Machine-learning estimates, not calculations

Within surrogate HSE, diffusion of the Mo_B-Va_B complex in zinc-blende boron arsenide [No. 216] (q=0) is found to have a migration barrier of 4.15 eV.
Within ML-r²SCAN, Pd migration by the interstitial mechanism in BN [F-43m] (zinc-blende, charge +1) is found to have a migration barrier of 1.16 eV.
Diffusion of the Hf_Si-Va_Si complex in 4H-silicon carbide [No. 186] (q=-1) was studied in ML-r²SCAN, where its migration barrier equals 3.84 eV.
Co migration by the interstitial mechanism in MgO [Fm-3m] (rock-salt, charge +2) was studied in ML-estimated r²SCAN, where its migration barrier equals 0.56 eV.
Within ML-r²SCAN, diffusion of the P_O-Va_O complex in bixbyite indium oxide [No. 206] (q=+1) is found to have a migration barrier of 2.23 eV.
Within ML-estimated r²SCAN, In interstitial migration in fluorite-type calcium fluoride [No. 225] (q=+3) is found to have a migration barrier of 2.26 eV.
Zn interstitial migration in zinc-blende aluminum arsenide [No. 216] (q=+2) was studied in ML-predicted r²SCAN, where its migration barrier equals 0.53 eV.
Diffusion of the Sb_C-Va_C complex in diamond-cubic carbon [No. 227] (q=0) was studied in ML-predicted r²SCAN, where its migration barrier equals 9.97 eV.
Within ML-predicted HSE, Zr interstitial migration in α-quartz silica [No. 154] (q=+4) is found to have a migration barrier of 1.05 eV.
Ba interstitial migration in monoclinic zirconia [No. 14] (q=+2) was studied in surrogate HSE, where its migration barrier equals 2.07 eV.
Te migration by the interstitial mechanism in ZnS [F-43m] (zinc-blende, charge +2) was studied in ML-predicted r²SCAN, where its migration barrier equals 0.88 eV.
Within estimated HSE, diffusion of the Zr_Ga-Va_Ga complex in wurtzite gallium nitride [No. 186] (q=-2) is found to have a migration barrier of 2.46 eV.